Machine-learning estimates, not calculations

{"formula": "film of Pt(100) on SrZn₂As₂(10-11)", "xc": "estimated r²SCAN+rVV10", "remark": "this method failed a lab check: work of separation", "work of separation [J m-2]": 2.39}